Q: What does ML-r2SCAN+rVV10 shifted to the HSE06 gap give for BrCl5H18Mn12Ru [F-43m]?
A: The onset of direct absorption at 1 per μm is 3.3 eV.

Task: estimate the ML-r2SCAN+rVV10 shifted to the HSE06 gap result for C10H12As2O5 [P2_1].
Answer: onset of direct absorption at 1 per μm 5.0 eV

Q: What does ML-r2SCAN+U shifted to the HSE06 gap give for GeRhNbO6 [P42nm]?
A: The onset of direct absorption at 1 per μm is 3.1 eV.

Q: What does ML-r2SCAN shifted to the HSE06 gap give for MnSiSe [Pca21]?
A: The onset of direct absorption at 1 per μm is 1.4 eV.

Task: estimate the ML-r2SCAN+rVV10 shifted to the HSE06 gap result for Hf3Pd5Rb4Sn2Te11 [P6_3/mmc].
Answer: onset of direct absorption at 1 per μm 1.2 eV

Q: What does ML-r2SCAN+U shifted to the HSE06 gap give for I2Ni7O18Te6 [R-3]?
A: The onset of direct absorption at 1 per μm is 3.7 eV.

Q: What does ML-r2SCAN shifted to the HSE06 gap give for Rb2CuVO4 (rubidium copper vanadium oxide) [P2_1/c]?
A: The onset of direct absorption at 1 per μm is 3.7 eV.

Q: What does ML-r2SCAN shifted to the HSE06 gap give for FeGeHoO5 [C2/c]?
A: The onset of direct absorption at 1 per μm is 4.0 eV.

Task: estimate the ML-r2SCAN+rVV10 shifted to the HSE06 gap result for SrHgCdCl6 (strontium mercury cadmium chloride) [P-31c].
Answer: onset of direct absorption at 1 per μm 4.5 eV

Q: What does ML-r2SCAN+U shifted to the HSE06 gap give for AtCeO2Sr [P-4m2]?
A: The onset of direct absorption at 1 per μm is 3.1 eV.

Q: What does ML-r2SCAN shifted to the HSE06 gap give for O5PmScSi [P2_1]?
A: The onset of direct absorption at 1 per μm is 6.5 eV.

Q: What does ML-r2SCAN+rVV10 shifted to the HSE06 gap give for C19H16FeOSe [P1]?
A: The onset of direct absorption at 1 per μm is 3.7 eV.

Q: What does ML-r2SCAN shifted to the HSE06 gap give for BeCo2S4 [Fd-3m]?
A: The onset of direct absorption at 1 per μm is 2.3 eV.

Q: What does ML-r2SCAN shifted to the HSE06 gap + spin-orbit coupling give for Rb3LaBi2S6 (rubidium lanthanum bismuth sulfide) [C2/m]?
A: The onset of direct absorption at 1 per μm is 2.5 eV.

Task: estimate the ML-r2SCAN+rVV10 shifted to the HSE06 gap result for MgMnIn4S8 (magnesium manganese indium sulfide) [P-4].
Answer: onset of direct absorption at 1 per μm 2.8 eV

Task: estimate the ML-r2SCAN shifted to the HSE06 gap result for K3CsRe2O9 (potassium cesium rhenium oxide) [P-1].
Answer: onset of direct absorption at 1 per μm 5.0 eV

Task: estimate the ML-r2SCAN shifted to the HSE06 gap result for CaTlF5 (calcium thallium fluoride) [P2_1/c].
Answer: onset of direct absorption at 1 per μm 5.3 eV

Task: estimate the ML-r2SCAN+rVV10 shifted to the HSE06 gap result for BiAsSCl3 [R3].
Answer: onset of direct absorption at 1 per μm 3.0 eV

Q: What does ML-r2SCAN shifted to the HSE06 gap give for CsScPbH6 [P3m1]?
A: The onset of direct absorption at 1 per μm is 3.2 eV.

Q: What does ML-r2SCAN+U shifted to the HSE06 gap give for SrCrP2O7 [P21/c]?
A: The onset of direct absorption at 1 per μm is 4.6 eV.

Task: estimate the ML-r2SCAN+U shifted to the HSE06 gap result for PbBeO3 (lead beryllium oxide) [Cmcm].
Answer: onset of direct absorption at 1 per μm 2.1 eV

Task: estimate the ML-r2SCAN+rVV10 shifted to the HSE06 gap result for Cl8H2OsTl [C2/m].
Answer: onset of direct absorption at 1 per μm 1.9 eV

Q: What does ML-r2SCAN+rVV10 shifted to the HSE06 gap give for WScLaF12 [Cc]?
A: The onset of direct absorption at 1 per μm is 6.2 eV.

Q: What does ML-r2SCAN+rVV10 shifted to the HSE06 gap give for K2PbBr6 [P21/c]?
A: The onset of direct absorption at 1 per μm is 1.9 eV.